Source of all values: a machine-learned model estimating the named method's output, not calculations or measurements. Some random noise has been added.

According to estimated r2SCAN, the dopant segregation energy (best interface site relative to the semiconductor interior, negative if the interface is preferred) for an interstitial Co atom at the buried interface of VN (rock salt)-covered Si(111) (remark: an idealized interface) equals about -0.5 eV.
For the Re(0001)-on-Ta-ended Ta2B(001) (CuAl2 structure) interface carrying 0.87 ML of Cl (remark: this method has passed no lab check, and failed one on pairs that react), the relaxed adhesion energy (work per area to split the interface, minimized over which surface keeps the impurity) at the estimated r2SCAN+rVV10 level of theory is 1.5 J/m².
Our estimated HSE06 estimate of the defect-defect binding energy for the first-neighbour pair formed by vanadium at a site normally held by Ge and a single Na interstitial in rutile GeO2 (remark: all defects neutral) is 0.6 eV.
Note that the estimated HSE06 binding energy (cost of moving the two defects far apart, all species neutral) for a substitutional Au atom as a nearest neighbour of the Ti_i defect in Si is 2.2 eV.
Entry for an interstitial Mo atom immediately neighbouring a single As atom replacing N in wurtzite GaN: estimated HSE06 defect binding energy (pair and separate parts all uncharged, positive means bound) = about 1.14 eV.
The predicted binding energy (drop in energy from two distant neutral defects to one neutral pair) for substitutional H on the Se site and a single Hf adatom in adjacent positions in the monolayer MoSe2 lattice, using estimated HSE06, is 1.6 eV.
For the nearest-neighbour pair of an extra Ti atom between lattice sites and an extra Na atom between lattice sites in Ge (Fd-3m), the estimated HSE06 binding energy (drop in energy from two distant neutral defects to one neutral pair) is 0.8 eV.
Applied to the Zn(0001)/B-ended W2B(001) (CuAl2 structure) junction incorporating 2.2 F atoms per square nanometre (remark: this method has passed no lab check, and failed one on pairs that react), estimated r2SCAN+rVV10 gives the interfacial work of separation (both surfaces relaxed, impurity retained by the one that binds it more strongly) as 1.8 J/m2.
For an extra Co atom between lattice sites at the plane of contact between YGe (CrB type) and Si(110) (remark: an idealized interface), estimated r2SCAN gives the segregation energy per dopant atom as about -3.2 eV.
The estimated HSE06 functional places the pairwise binding energy for orthorhombic Si2N2O containing the P-on-O substitution and substitutional S on the O site as nearest neighbours (remark: all defects neutral) at -0.54 eV.
In the estimated r2SCAN description of C substituting for Si in the interfacial region of Zr6FeAl2/Si(001) (remark: an idealized interface), the best-site segregation energy (interface minus semiconductor interior) is about -1.2 eV.
Estimated dopant segregation energy (positive if the dopant prefers the semiconductor interior to every interface site) for an extra Mo atom between lattice sites at the BaSi/Si(001) interface (remark: an idealized interface) (estimated r2SCAN): -0.76 eV.
The short answer is that the estimated r2SCAN+rVV10 relaxed work of adhesion for the Tl(0001)/β-gallia-type Ga2O3(100) boundary decorated with 0.57 ML of B (remark: this method failed a lab check: a work of adhesion's change between two substrates) is 0.41 J/m2.
Estimated HSE06 puts the binding energy (separated minus paired, all defects neutral) for In0.5Ga0.5As, with In and Ga in alternate (001) planes (the real alloy is mostly random) with substitutional Te on the As site sitting right next to Ni at a site normally held by Ga at 1.1 eV.
